Estimates for ideal, clean interfaces

Within ML-predicted r²SCAN+rVV10, orthorhombic Pd₂B (110) on orthorhombic WTe₂ (001) is found to have a separation work of 0.96 J m⁻².

Within ML-predicted r²SCAN+rVV10, tetragonal TaO₂ (101) on monoclinic Sb₂AsS₂ (201̄) (remark: this method failed a lab check: work of separation) is found to have a separation work of 0.69 J m⁻².

hexagonal VB₂ (101̄2) on orthorhombic KAuO₂ (010) was studied in ML-predicted r²SCAN+rVV10 (remark: this method failed a lab check: work of separation), where its separation work equals 2.18 J m⁻².

Within ML-predicted r²SCAN+rVV10, orthorhombic FeAl₆ (001) on cubic LuMg (110) is found to have a separation work of 2.52 J m⁻².

hexagonal HfB₂ (0001) on hexagonal GaN (0001)B was studied in ML-predicted r²SCAN+rVV10 (remark: this method failed a lab check: work of separation), where its separation work equals 4.73 J m⁻².

Within ML-predicted r²SCAN+rVV10, Pnma ScAlO3(110) on P-3m1 BaMg2Sb2(10-11) is found to have a separation work of 1.12 J m⁻².

Within ML-predicted r²SCAN+rVV10, P4/mmm FePd(101) on P2/c ScNbO4(010) (remark: this method failed a lab check: work of separation) is found to have a separation work of 0.94 J m⁻².

Within ML-predicted r²SCAN+rVV10, Fm-3m TaN(100) on Fm-3m PbSe(100) (remark: this method failed a lab check: work of separation) is found to have a separation work of 1.48 J m⁻².

tetragonal NbRu (101) on face-centered cubic Ni (100) was studied in ML-predicted r²SCAN+rVV10, where its separation work equals 4.89 J m⁻².

Within ML-predicted r²SCAN+rVV10, the Au (111)/4H-structured SiC (101̄0) interface (remark: this method failed its lab check) is found to have an ideal work of separation (W_sep) of 2.53 J m⁻².

body-centered cubic Mo (110) on cubic CoSi (110) was studied in ML-predicted r²SCAN+rVV10, where its separation work equals 4.5 J m⁻².

Within ML-predicted r²SCAN+rVV10, cubic HoTl (111) on cubic TiIr₃ (111) is found to have a separation work of 3.49 J m⁻².